formula; symmetry; system; functional; remark; result
aluminum phosphide AlP; F-43m; Mg-on-Al substitution (Mg_Al), in the growth environment that most promotes this defect; ML-r²SCAN with HSE06 band edges; further charges may be stable; formation energy with Fermi level in mid gap 0.84 eV
Rb2MoF8; Pnma; -; ML-r²SCAN+rVV10; without LO-TO splitting; highest zone-center phonon 711 cm⁻¹
intermetallic Fe5NiAl6(130); Cmmm; -; ML-RPBE; -; adsorption energy of H by RPBE -0.49 eV
Ca3Si3Pd4Au8; Cm; -; ML-r2SCAN; -; formation energy -0.57 eV per atom
intermetallic Ni30OsGa9(211); I4/m; -; an ML model of the study of adsorption in HSE06+D4 (starting from r²SCAN's structures); -; adsorption energy of CO by HSE06+D4 -2.55 eV
ordered Li3Sb0.5As0.5; I41/amd; As on the Li site (As_Li); ML-r²SCAN with HSE06 band edges; further charges may be stable; transition level above valence band (+1/0) 0.45 eV
interface of KTaO3 with NaNbO3, pseudomorphic on KNbO3(001); -; -; an ML model of a dielectric-dependent hybrid+SOC; this method failed a lab check; electron barrier from the first layer into the second -0.40 eV
F-43m ZrCoBi(110) on P63/mmc MoS2(0001); -; -; ML-r²SCAN+rVV10; this method failed a lab check; work of separation 0.83 J/m²
CuMn2(AsO4)3; P-1; -; ML-r2SCAN; -; shear modulus 41.9 GPa
C20H20CdN2O8; P-1; -; ML-HSE06; -; predicted band gap 3.73 eV
ordered BeSe0.5S0.5; R3m; -; ML-r²SCAN and r²SCAN+rVV10; -; static dielectric constant 7.2
intermetallic Pd2RhCu; Cmmm; -; ML-r2SCAN; -; shear modulus 74 GPa
Sn (100)/1L MoSi2N4 junction; -; -; ML-r²SCAN+rVV10; -; unrelaxed work of separation 0.32 J/m²
La8Si5Sb; I-4; -; ML-r2SCAN; -; bulk modulus 54 GPa
film of Cu (111) on Sr-ended SrHfO3 (010); -; -; ML-r²SCAN+rVV10; this method failed a lab check; work of separation 0.93 J/m²
Rb6O2BrCl; Cmmm; -; ML-r²SCAN+rVV10; -; hole mass 1.87 m_e